Machine-learning estimates for possibly hypothetical materials (not calculations)

With ML-r2SCAN+rVV10 with HSE06 band edges, we obtain for hexagonal CuAlO2 (10-10) deposited on SnO2 (100) a CBO (CuAlO2 − SnO2) of 2.97 eV. With ML-r2SCAN+rVV10 with HSE06 band edges, we obtain for InAs (110) deposited on monoclinic Ga2O3 (100) a CBO (InAs − Ga2O3) of -1.05 eV. Calculations on rhombohedral BaTiO3 (11-20) deposited on CsH (100) with ML-r2SCAN+rVV10 with HSE06 band edges yield a CBO (BaTiO3 − CsH) of -1.67 eV. Calculations on R3c BiAlO3(11-20) on F-43m AlSb(110) with ML-r2SCAN+rVV10 with HSE06 band edges yield a CBO (BiAlO3 − AlSb) of -0.66 eV. With ML-r2SCAN+rVV10 with HSE06 band edges, we obtain for Na2O (110) deposited on TiO2 (110) [P4_2/mnm] a CBO (Na2O − TiO2) of 0.87 eV. Calculations on KI (100) deposited on CdP2 (100) with ML-r2SCAN+rVV10 with HSE06 band edges yield a CBO (KI − CdP2) of 0.71 eV. With ML-r2SCAN+rVV10 with HSE06 band edges, we obtain for BaBr2 (001) deposited on SrAu2O4 (100) a CBO (BaBr2 − SrAu2O4) of 1.81 eV. With ML-r2SCAN+rVV10 with HSE06 band edges, we obtain for OsP2 (101) deposited on ThOS (001) a CBO (OsP2 − ThOS) of 0.86 eV. Calculations on Bi4Si3O12 (110) deposited on ZnTiO3 (10-14) with ML-r2SCAN+rVV10 with HSE06 band edges yield a CBO (Bi4Si3O12 − ZnTiO3) of 0.61 eV. With ML-r2SCAN+rVV10 with HSE06 band edges, we obtain for MgB9N (0001) deposited on Pb2O3 (100) a CBO (MgB9N − Pb2O3) of 0.96 eV. With ML-r2SCAN+rVV10 with HSE06 band edges, we obtain for SrTe (100) deposited on orthorhombic BaTiO3 (010) a CBO (SrTe − BaTiO3) of 1.35 eV. Calculations on K3Sb (0001) deposited on NaErS2 (10-14) with ML-r2SCAN+rVV10 with HSE06 band edges (remark: 4f levels left out) yield a CBO (K3Sb − NaErS2) of -0.04 eV. Calculations on Cu2SiS3 (010) deposited on Pb2ZrTiO6 (110) [perovskite (100)] with ML-r2SCAN+rVV10 with HSE06 band edges yield a CBO (Cu2SiS3 − Pb2ZrTiO6) of 0.92 eV. With ML-r2SCAN+rVV10 with HSE06 band edges, we obtain for GeSe (100) deposited on NaTmS2 (0001) (remark: 4f levels left out) a CBO (GeSe − NaTmS2) of -2.24 eV. Calculations on AlP (110) deposited on MgS (100) with ML-r2SCAN+rVV10 with HSE06 band edges yield a CBO (AlP − MgS) of -0.54 eV. With ML-r2SCAN+rVV10 with HSE06 band edges, we obtain for Cs2TeBr6 (111) deposited on Si2N2O (110) a CBO (Cs2TeBr6 − Si2N2O) of -4.09 eV. With ML-r2SCAN+rVV10 with HSE06 band edges, we obtain for KAuO2 (001) deposited on RuAl2 (111) a CBO (KAuO2 − RuAl2) of 1.32 eV. With ML-r2SCAN+rVV10 with HSE06 band edges, we obtain for Fm-3m Cs2PtCl6(110) on Fd-3m C(110) a CBO (Cs2PtCl6 − C) of -2.64 eV. With ML-r2SCAN+rVV10 with HSE06 band edges, we obtain for cubic ZrO2 (110) deposited on CaSe (100) a CBO (ZrO2 − CaSe) of -0.15 eV. With ML-r2SCAN+rVV10 with HSE06 band edges, we obtain for PbSe (110) deposited on InGaN2 (010) [wurtzite (10-10)] a CBO (PbSe − InGaN2) of -0.19 eV. With ML-r2SCAN+rVV10 with HSE06 band edges, we obtain for GaSb (110) deposited on LaTaO4 (100) a CBO (GaSb − LaTaO4) of -0.37 eV. Calculations on ZnSe2 (100) deposited on SiO2 (100) [P4_12_12] with ML-r2SCAN+rVV10 with HSE06 band edges yield a CBO (ZnSe2 − SiO2) of -2.32 eV. With ML-r2SCAN+rVV10 with HSE06 band edges, we obtain for trigonal SiO2 (10-10) deposited on hexagonal MoTe2 (0001) a CBO (SiO2 − MoTe2) of 2.63 eV. Calculations on SrSe (100) deposited on AgCl (100) with ML-r2SCAN+rVV10 with HSE06 band edges yield a CBO (SrSe − AgCl) of 1.08 eV. With ML-r2SCAN+rVV10 with HSE06 band edges, we obtain for MoSe2 (0001) deposited on SrIn2P2 (0001) a CBO (MoSe2 − SrIn2P2) of -0.29 eV. Calculations on Fm-3m Na2Te(111) on Amm2 BaTiO3(100) with ML-r2SCAN+rVV10 with HSE06 band edges yield a CBO (Na2Te − BaTiO3) of 1.69 eV. Calculations on Cmc21 Rb2Se3(110) on P-421m BaS3(101) with ML-r2SCAN+rVV10 with HSE06 band edges yield a CBO (Rb2Se3 − BaS3) of -0.59 eV. With ML-r2SCAN+rVV10 with HSE06 band edges, we obtain for P63/mmc Na3Sb(0001) on P42/m PdS(001) a CBO (Na3Sb − PdS) of 0.58 eV. With ML-r2SCAN+rVV10 with HSE06 band edges, we obtain for MgCl2 (0001) deposited on Si (110), coincidence cell 3 a CBO (MgCl2 − Si) of 2.19 eV. With ML-r2SCAN+rVV10 with HSE06 band edges, we obtain for SmSF (001) deposited on RuSi (110) (remark: 4f levels left out) a CBO (SmSF − RuSi) of -0.64 eV. With ML-r2SCAN+rVV10 with HSE06 band edges, we obtain for La3TaO7 (100) deposited on NiSi3P4 (100) a CBO (La3TaO7 − NiSi3P4) of 2.19 eV. Calculations on ZnGeP2 (110) deposited on PbSe (110) with ML-r2SCAN+rVV10 with HSE06 band edges yield a CBO (ZnGeP2 − PbSe) of 1.43 eV.